Estimates, from a fitted model

ML-estimated thermal conductivity κ [W/(cm K)]
CdGeO2 0.0307
Pb0.8Mg0.2TiO3 0.0190
CaV4O11 0.0221
LiAl3O5 0.075
BaGe3S7 0.0103
Bi2SeS2 0.0102
GdFeP3 0.0408
TiFe5Sb3 0.0363